Neural-network predictions for known or invented materials (not calculations):

TiAuIn intermetallic [R3m]
functional: ML-HSEsol
static dielectric constant: 26.1

Hg4Mg3CaTe2O6 [P4/n]
functional: ML-r2SCAN+rVV10
mean lattice thermal conductivity with one isotope of each element at 300 K by the Boltzmann equation in r2SCAN: 1.93 W/(m K)

Fe5Al4 intermetallic [Pnma], (210) facet
functional: ML-DFT (r2SCAN)
work function: 4.42 eV

amorphous SiO2–HfO2 dielectric stack incorporating a layer of Li–Ge–O with cation fractions of 50% Li and 50% Ge
functional: ML-DFT (r2SCAN)
remark: a learned potential made the glass; this method failed a lab check; the HfO2 is largely crystalline
threshold shift: -0.537 V

Y2Ni2Al3 intermetallic [C2/m]
functional: ML-DFT (r2SCAN)
shear modulus: 56 GPa

TaN(10-11) [P-62m] on La2Si2O7(011)
functional: ML-r2SCAN+rVV10 with HSE06 band edges
remark: this method failed a lab check
electron barrier: 3.13 eV

Au in the Cu matrix (T = 500 K)
functional: ML-DFT (r2SCAN)
free energy of segregation to grain boundaries: -0.33 eV

amorphous SiMgOxNy (Si:Mg = 61:39, O:N = 61:39)
functional: ML-r2SCAN+rVV10
remark: a learned potential made the glass
Young's modulus: 141 GPa

Co2Ga4O9 (cobalt gallium oxide) [C2/m]
functional: ML-DFT (r2SCAN)
mean lattice thermal conductivity with one isotope of each element at 300 K by the Boltzmann equation in r2SCAN: 25.4 W/(m K)

Cs2KCuF6 (cesium potassium copper fluoride) [Fm-3m]
functional: ML-r2SCAN and HSE06
static dielectric constant: 6.20

Pt6Ca3SiB2 [R-3m]
functional: ML-DFT (r2SCAN)
plasma frequency: 3.85 eV

Hg0.5625Mg0.4375S0.625Se0.375/In0.6875Ga0.3125As0.5P0.5 interface, strained to ZnSe0.5Te0.5 (001)
functional: ML-HSE06 with spin–orbit coupling
remark: this method failed a lab check
electron barrier from the first layer into the second: 0.28 eV